Estimated by a model fitted to DFT

## cubic Sr3BiN(100)/orthorhombic zirconia(100) interface
ML-predicted r²SCAN+rVV10 results
work of separation: 1.74 J/m²